Formula & Symmetry & System & Functional & Result \\
\hline
trigonal CsGa(SO$_4$)$_2$ & P$\bar{3}$m1 & - & ML-r2SCAN meta-GGA & hole effective mass m$_h$* 4.3 m₀ \\
tetragonal francium gallium bromide (Fr$_2$GaBr$_5$) & I4mm & - & ML-r2SCAN+rVV10 & hole effective mass m$_h$* 2.94 m₀ \\
monoclinic Li$_4$Tl$_5$AtSe$_4$Br$_{12}$ & P2$_1$/c & - & ML-r2SCAN+rVV10 & hole effective mass m$_h$* 2.21 m₀ \\
orthorhombic AuSbS$_3$ & Pnma & - & ML-r2SCAN+rVV10 & hole effective mass m$_h$* 0.87 m₀ \\
triclinic C$_{10}$H$_9$BrN$_2$O$_6$ & P$\bar{1}$ & - & ML-r2SCAN+rVV10 & hole effective mass m$_h$* 9.7 m₀ \\
CsBiTeO6 & P312 & - & ML-r2SCAN meta-GGA & hole effective mass m$_h$* 10.4 m₀ \\
orthorhombic C$_2$H$_6$N$_4$S$_4$PRb & Fdd2 & - & ML-r2SCAN+rVV10 & hole effective mass m$_h$* 7.8 m₀ \\
C16H11Cl2NOSe & P-1 & - & ML-r2SCAN+rVV10 & hole effective mass m$_h$* 7.5 m₀ \\
tetragonal Rb$_2$KCeOF$_5$ & I4mm & - & ML-r2SCAN meta-GGA & hole effective mass m$_h$* 6.1 m₀ \\
tetragonal Sr$_2$Ho$_3$Cr$_3$H$_3$Ru$_2$O$_{25}$ & I$\bar{4}$c2 & - & ML-r2SCAN meta-GGA & hole effective mass m$_h$* 14.4 m₀ \\
tetragonal thallium indium aluminum telluride (Tl$_2$InAlTe$_4$) & I$\bar{4}$ & - & ML-r2SCAN+rVV10 & hole effective mass m$_h$* 0.52 m₀ \\
Na2TlYCl6 & I-4m2 & - & ML-r2SCAN+rVV10 & hole effective mass m$_h$* 1.58 m₀ \\
triclinic Pr$_2$MoB$_2$O$_9$ & P$\bar{1}$ & - & ML-r2SCAN meta-GGA & hole effective mass m$_h$* 7.0 m₀ \\
NaPbPtO4 & Imma & - & ML-r2SCAN+U & hole effective mass m$_h$* 2.89 m₀ \\
orthorhombic strontium indium arsenide (Sr$_3$InAs$_3$) & Pnma & - & ML-r2SCAN+rVV10 & hole effective mass m$_h$* 0.55 m₀ \\
monoclinic Na$_2$Cu$_2$As$_{12}$O$_{21}$ & C2/c & - & ML-r2SCAN meta-GGA & hole effective mass m$_h$* 10.7 m₀ \\
orthorhombic lithium bismuth hafnium sulfide (LiBiHfS$_4$) & Imma & carriers: holes & ML-HSE06 with spin-orbit coupling where it matters, averaged at 300 K, over all directions & avg. m$_h$* at the HSE06 level 0.59 m₀ \\
Ra4SrBe4H18 & P-421m & - & ML-r2SCAN meta-GGA & hole effective mass m$_h$* 2.20 m₀ \\
rhombohedral Li$_2$HfTeO$_6$ & R3 & - & ML-r2SCAN+rVV10 & hole effective mass m$_h$* 3.9 m₀ \\
Ag2WSe4 & I-42m & - & ML-r2SCAN+rVV10 & hole effective mass m$_h$* 0.86 m₀ \\
trigonal LiMg$_2$AsI$_2$ & P$\bar{3}$m1 & - & ML-r2SCAN+rVV10 & hole effective mass m$_h$* 1.10 m₀ \\
hexagonal Mg$_2$BN$_2$Br & P$\bar{6}$m2 & - & ML-r2SCAN+rVV10 & hole effective mass m$_h$* 2.25 m₀ \\
monoclinic K$_3$EuCrH$_7$F$_2$ & P2$_1$/c & - & ML-r2SCAN meta-GGA & hole effective mass m$_h$* 39 m₀ \\
triclinic C$_2$H$_6$N$_4$O$_4$PRb & P1 & - & ML-r2SCAN meta-GGA & hole effective mass m$_h$* 11.4 m₀ \\
monoclinic cesium lithium strontium chloride (Cs$_2$Li$_2$SrCl$_6$) & C2/m & - & ML-r2SCAN+rVV10 & hole effective mass m$_h$* 3.20 m₀ \\
orthorhombic beryllium cobalt fluoride (BeCoF$_4$) & Pnc2 & - & ML-r2SCAN+U & hole effective mass m$_h$* 29.8 m₀ \\
Rb2CeY2S6 & C2/m & - & ML-r2SCAN+rVV10 & hole effective mass m$_h$* 1.75 m₀ \\
triclinic C$_9$H$_{10}$Cl$_2$N$_2$ & P$\bar{1}$ & - & ML-r2SCAN+rVV10 & hole effective mass m$_h$* 7.1 m₀ \\
monoclinic C$_4$H$_{12}$Cl$_4$S$_2$V & P2$_1$/c & - & ML-r2SCAN+rVV10 & hole effective mass m$_h$* 23.3 m₀ \\
monoclinic Tl$_2$CrP$_2$O$_6$ & C2/m & - & ML-r2SCAN+U & hole effective mass m$_h$* 10.1 m₀ \\
Te8H10Mg2N4O10S & P-1 & - & ML-r2SCAN+rVV10 & hole effective mass m$_h$* 3.3 m₀ \\
CsTi3MnS4O6 & P-1 & - & ML-r2SCAN meta-GGA & hole effective mass m$_h$* 2.29 m₀ \\